formula	space group	system	method	remark	result
Hg1 Mo1 Nb1 P1 Se2	P3m1	-	an ML model of an optimally tuned hybrid with spin-orbit coupling	-	estimated energy gap 0.53 eV
Ge1 Li4 Mg2 Se8 Si1	C2	(Li_Si + Si_Li) defect complex, charge: 0	ML-DFT-r2SCAN	-	close anti-site pair energy 1.92 eV
Ag3Mo on amorphous Al2O3 with 7 O/nm² between them	-	-	ML-DFT-r2SCAN	a learned potential made the glass; this method failed a lab check	effective work function of the metal on the dielectric 5.66 eV
Ba2Zn7(SbO4)6	P-1	-	ML-r²SCAN+U	-	bulk modulus B0 133 GPa
TiSi2(001) (Fddd) on an InSe(0001) (P6_3/mmc) substrate	-	-	ML-r²SCAN+rVV10 with HSE06 band edges	this method failed a lab check	Schottky barrier Φn -0.21 eV
Al4 O11 V2	P2_13	-	ML-DFT-r2SCAN	-	εs 7.7
amorphous As36Se64	-	-	an ML model of a learned potential	-	density 4.23 g/cm^3
Al1 La1 O3	R-3c	-	ML-DFT-r2SCAN	-	εs 26.3